At the ML-r2SCAN+rVV10 level, 1L-GeS supported on Ti(0001) shows a work of separation without relaxation of 5.5 J m-2.

At the ML-r2SCAN+rVV10 level, 1L-ZrS3 supported on Ta(110) shows a work of separation without relaxation of 6.0 J m-2.

At the ML-r2SCAN+rVV10 level, 1L-Sb2Te3 supported on TiTe2 shows a work of separation without relaxation of 0.3 J m-2.

According to ML-r2SCAN+rVV10, 1L-GaSe supported on Fe(100) has a work of separation without relaxation of 1.8 J m-2.

According to ML-r2SCAN+rVV10, 1L-ZrSe2 supported on Ir(111) has a work of separation without relaxation of 1.4 J m-2.

According to ML-r2SCAN+rVV10, monolayer antimonene on AuAl2(111) has a work of separation without relaxation of 0.9 J m-2.

At the ML-r2SCAN+rVV10 level, 1L-h-BN supported on 1T-TaS2 shows a work of separation without relaxation of 0.3 J m-2.

According to ML-r2SCAN+rVV10, monolayer GaS on Ta(111) has a work of separation without relaxation of 5.8 J m-2.

At the ML-r2SCAN+rVV10 level, 1L-SnS supported on Ir(100) shows a work of separation without relaxation of 2.9 J m-2.

At the ML-r2SCAN+rVV10 level, 1L-MoSSe (Se side down) supported on Sb(01-12) shows a work of separation without relaxation of 0.4 J m-2.

At the ML-r2SCAN+rVV10 level, 1L-GeSe supported on Os(10-10) shows a work of separation without relaxation of 3.7 J m-2.

According to ML-r2SCAN+rVV10, 1L-BiOI supported on Y(0001) has a work of separation without relaxation of 1.3 J m-2.